Machine-learning estimates, not calculations

With ML-predicted r²SCAN+rVV10, we obtain for an I4/mcm TiSb$_2$(101)/P$\bar{3}$m1 PtTe$_2$(0001) stack an interfacial work of separation of 0.78 J m⁻².
With ML-predicted r²SCAN+rVV10, we obtain for a C2 Ni$_5$Ge$_3$(110)/Pc Ag$_2$ZnSiO$_4$(010) stack (remark: this method failed a lab check: work of separation) an interfacial work of separation of 1.75 J m⁻².
With ML-predicted r²SCAN+rVV10, we obtain for a Pc Ag$_2$ZnSiO$_4$(010)/Pna2$_1$ MgSiN$_2$(010) stack an interfacial work of separation of 1.66 J m⁻².
With ML-predicted r²SCAN+rVV10, we obtain for Pt$_3$Sn(111) on Al-terminated Nb$_2$AlC(0001) (remark: this method has passed no lab check, and failed one on pairs that react) an interfacial work of separation of 3.96 J m⁻².
With ML-predicted r²SCAN+rVV10, we obtain for a Fm$\bar{3}$m Cu(110)/Pm$\bar{3}$m Ni$_3$Ge(110) stack an interfacial work of separation of 4.94 J m⁻².
With ML-predicted r²SCAN+rVV10, we obtain for P63/mmc ZrNi3(10-10) on Pm-3m Ti3InN(100) an interfacial work of separation of 4.07 J m⁻².
With ML-predicted r²SCAN+rVV10, we obtain for an I4/mmm Pt$_2$Si(112)/Fm$\bar{3}$m Th(100) stack an interfacial work of separation of 3.74 J m⁻².
Calculations on a Fm$\bar{3}$m Ag(110)/R$\bar{3}$m NaYS$_2$(0001) stack with ML-predicted r²SCAN+rVV10 (remark: this method failed a lab check: work of separation) yield an interfacial work of separation of 0.58 J m⁻².
Calculations on a R3c BiAlO$_3$(11$\bar{2}$0)/Immm Rb$_2$PtS$_2$(001) stack with ML-predicted r²SCAN+rVV10 yield an interfacial work of separation of 0.87 J m⁻².
Calculations on a P6$_3$/mmc Os(10$\bar{1}$0)/P$\bar{3}$m1 SrMg$_2$As$_2$(10$\bar{1}$1) stack with ML-predicted r²SCAN+rVV10 (remark: this method failed a lab check: work of separation) yield an interfacial work of separation of 1.98 J m⁻².
With ML-predicted r²SCAN+rVV10, we obtain for I41md TaAs(001) on Pm-3m FeNi3(111) an interfacial work of separation of 4.71 J m⁻².
With ML-predicted r²SCAN+rVV10, we obtain for a Fd$\bar{3}$m LaPt$_2$(111)/Pcca BiGaO$_3$(010) stack (remark: this method failed a lab check: work of separation) an interfacial work of separation of 3.16 J m⁻².
With ML-predicted r²SCAN+rVV10, we obtain for a Fd$\bar{3}$m LuRh$_2$(100)/R$\bar{3}$c LaCuO$_3$(01$\bar{1}$2) stack an interfacial work of separation of 5.62 J m⁻².
With ML-predicted r²SCAN+rVV10, we obtain for a P6$_3$/mmc V$_2$GaC(0001)/P$\bar{3}$m1 Ni$_2$In$_3$(10$\bar{1}$0) stack an interfacial work of separation of 3.85 J m⁻².
With ML-predicted r²SCAN+rVV10, we obtain for a R$\bar{3}$m Bi(0001)/R$\bar{3}$m B$_6$P(0001) stack (remark: this method failed a lab check: work of separation) an interfacial work of separation of 1.51 J m⁻².
Calculations on an I4/mcm Hf$_2$Si(001)/P4$_2$/mnm IrO$_2$(100) stack with ML-predicted r²SCAN+rVV10 yield an interfacial work of separation of 5.93 J m⁻².